Estimated by a model fitted to DFT

ML-estimated r2SCAN+rVV10 gives the rhombohedral Bi(01-12)/cubic Nb(110) interface a work of separation of 2.55 J/m².
ML-estimated r2SCAN+rVV10 gives the tetragonal Cu2ZnGeS4(001)/monoclinic La2Si2O7(011) interface a work of separation of 0.89 J/m².
ML-estimated r2SCAN+rVV10 gives the tetragonal V3S(110)/TiO2(110) [P4_2/mnm] interface (remark: this method failed a lab check: work of separation) a work of separation of 1.94 J/m².
ML-estimated r2SCAN+rVV10 predicts that the cubic LaH2(111)/cubic AlAs(111)A interface (remark: this method failed a lab check: work of separation) has a work of separation of 1.73 J/m².
ML-estimated r2SCAN+rVV10 gives Ru(0001)/CaZrO3(001) (remark: this method failed a lab check: a work of adhesion's change between two substrates) a work of separation of 1.72 J/m².
ML-estimated r2SCAN+rVV10 predicts that the tetragonal Ti5Si4(001)/monoclinic Nb2Se(001) interface has a work of separation of 2.39 J/m².
ML-estimated r2SCAN+rVV10 predicts that P4/mmm MnIr(110) on I-4 Ti3Ge(110) has a work of separation of 3.96 J/m².
ML-estimated r2SCAN+rVV10 gives Fd-3m ScNi2(111) on Fm-3m NdSe(100) a work of separation of 2.24 J/m².
ML-estimated r2SCAN+rVV10 gives the tetragonal NbAs(001)/hexagonal Co(10-11) interface a work of separation of 4.66 J/m².
ML-estimated r2SCAN+rVV10 gives the orthorhombic Nb2B3(010)/tetragonal CoPt(001) interface a work of separation of 4.38 J/m².
ML-estimated r2SCAN+rVV10 predicts that P63mc PbI2(0001) on R-3m TlErS2(0001) has a work of separation of 0.18 J/m².
ML-estimated r2SCAN+rVV10 gives the tetragonal PdHg(101)/cubic V3Sb(110) interface a work of separation of 3.41 J/m².